Estimates for ideal, clean interfaces

Calculations on Pm-3m PrB6(111) on Pm-3m CoGa(110) with ML-estimated r2SCAN+rVV10 yield a work of separation of 2.1 J/m². With ML-estimated r2SCAN+rVV10, we obtain for Cmcm YGe3(010) on Fm-3m PtIn2(111) a work of separation of 2.1 J/m². With ML-estimated r2SCAN+rVV10, we obtain for TaO2(110)/LaRh(010) a work of separation of 2.1 J/m². With ML-estimated r2SCAN+rVV10, we obtain for BaMg2Bi2(0001)/AgYTe2(101) a work of separation of 0.6 J/m². With ML-estimated r2SCAN+rVV10, we obtain for the Ce(111)/rock salt-type HfN(001) interface (remark: this method has passed no lab check, and failed one on pairs that react) a work of separation of 2.6 J/m². Calculations on NiMnSb(100)/Na4OI2(001) with ML-estimated r2SCAN+rVV10 (remark: this method failed a lab check: work of separation) yield a work of separation of 0.5 J/m². With ML-estimated r2SCAN+rVV10, we obtain for Sb2Se3(100)/SnF4(001) a work of separation of 0.2 J/m². With ML-estimated r2SCAN+rVV10, we obtain for V8N(110)/Au(110) a work of separation of 4.5 J/m². Calculations on Ni3Se2(10-11)/Y2BiO2(001) with ML-estimated r2SCAN+rVV10 yield a work of separation of 2.3 J/m². With ML-estimated r2SCAN+rVV10, we obtain for CuTe(001)/ScRh3(110) a work of separation of 2.1 J/m². With ML-estimated r2SCAN+rVV10, we obtain for Pnma PdGe(111) on Fm-3m La(111) a work of separation of 3 J/m². With ML-estimated r2SCAN+rVV10, we obtain for Im-3m Na(111) on P6222 NbGe2(0001) a work of separation of 1.1 J/m². Calculations on the Pt(001)/cubic perovskite-type KMgF3(110) interface with ML-estimated r2SCAN+rVV10 (remark: this method failed a lab check: a work of adhesion's change between two substrates) yield a work of separation of 0.5 J/m². With ML-estimated r2SCAN+rVV10, we obtain for Ru(0001)/Hf5Si3(0001) a work of separation of 4.5 J/m². With ML-estimated r2SCAN+rVV10, we obtain for the Pb(111)/wurtzite-type GaN(11−20) interface (remark: this method failed its lab check) a work of separation of 0.8 J/m². Calculations on the Hf(0001)/Si-terminated FeSi-type CoSi(111) interface with ML-estimated r2SCAN+rVV10 (remark: this method has passed no lab check, and failed one on pairs that react) yield a work of separation of 4.6 J/m². With ML-estimated r2SCAN+rVV10, we obtain for NbRh3(100)/Ni3S2(10-11) a work of separation of 3.4 J/m².